Surrogate-model predictions for real and hypothetical materials:

| formula | space group | functional | average linear thermal expansivity at room temperature [×10⁻⁶ K⁻¹] |
|---|---|---|---|
| TiB (titanium monoboride) | Pnma, #62 | ML-r2SCAN | 5.8 |